Estimated by a model fitted to DFT

Within ML-predicted HSE06, Al on Ca's site next to Y on Ca's site in CaF2 (space group Fm-3m) is found to have an Eb (positive means attraction) for neutral defects of 1.16 eV.
Within ML-HSE06, the O–Zr complex (O_S–Zr_Mo) in molybdenite (molybdenum disulphide) (space group #194) is found to have an Eb (positive means attraction) for (O_S-Zr_Mo)[2-] from O_S[0] + Zr_Mo[2-] of 0.38 eV.
Within ML-predicted HSE06, the Cu–P complex (Cu_Hf–P_O) in monoclinic hafnia (space group #14) is found to have an Eb (positive means attraction) for (Cu_Hf-P_O)[2+] from Cu_Hf[-] + P_O[3+] of 4.8 eV.
Li on Ge's site next to W on Ge's site in alpha-quartz GeO2 (space group P3121) was studied in estimated HSE06, where its Eb (positive means attraction) for (Li_Ge-W_Ge)[0] from Li_Ge[-] + W_Ge[+] equals 3.26 eV.
Within surrogate HSE06, the B–Y complex (B_Zr–Y_Hf) in ordered Hf0.5Zr0.5O2 (space group #7) (long-range-ordered alloy) is found to have an Eb (positive means attraction) for (B_Zr-Y_Hf)[+] from B_Zr[+] + Y_Hf[0] of 1.35 eV.
Interstitial Fe next to interstitial K in 3C-SiC (space group F-43m) was studied in estimated HSE06, where its Eb (positive means attraction) for (Fe_i-K_i)[+] from Fe_i[0] + K_i[+] equals 0.29 eV.
Within ML-estimated HSE06, the vacancy–Cl complex (Va_C–Cl_i) in carbon (space group #227) is found to have an Eb (positive means attraction) for (Va_C-Cl_i)[0] from Va_C[-] + Cl_i[+] of 7.7 eV.
Within surrogate HSE06, K on In's site next to Se on P's site in zinc-blende InP (space group F-43m) is found to have an Eb (positive means attraction) for Fermi energy at the conduction band edge of 0.95 eV.
Within surrogate HSE06, a substitutional Mg impurity at the Hf site adjacent to the vanadium interstitial in hafnium silicate (space group #141) is found to have an Eb (positive means attraction) for (Mg_Hf-vanadium_i)[2-] from Mg_Hf[2-] + vanadium_i[0] of 0.56 eV.
Within surrogate HSE06, F on P's site next to W on Ga's site in zinc-blende GaP (space group F-43m) is found to have an Eb (positive means attraction) for neutral defects of 1.23 eV.
The P–N complex (P_Si–N_i) in beta-silicon nitride was studied in ML-estimated HSE06, where its Eb (positive means attraction) for neutral defects equals 3.81 eV.
Within ML-predicted HSE06, the P–Sr complex (P_B–Sr_B) in cubic boron arsenide (space group #216) is found to have an Eb (positive means attraction) for (P_B-Sr_B)[+] from P_B[2+] + Sr_B[-] of 0.96 eV.
Within estimated HSE06, the I–Mn complex (I_Si–Mn_i) in silicon-I is found to have an Eb (positive means attraction) for neutral defects of 1.24 eV.
Within surrogate HSE06, the C–Y complex (C_O–Y_In) in bixbyite indium(III) oxide is found to have an Eb (positive means attraction) for neutral defects of -0.16 eV.
The N–Na complex (N_i–Na_i) in anatase titanium dioxide (space group #141) was studied in surrogate HSE06, where its Eb (positive means attraction) for (N_i-Na_i)[2+] from N_i[+] + Na_i[+] equals 0.07 eV.
The C–K complex (C_B–K_i) in c-boron nitride was studied in ML-HSE06, where its Eb (positive means attraction) for Fermi energy at the conduction band edge equals 1.97 eV.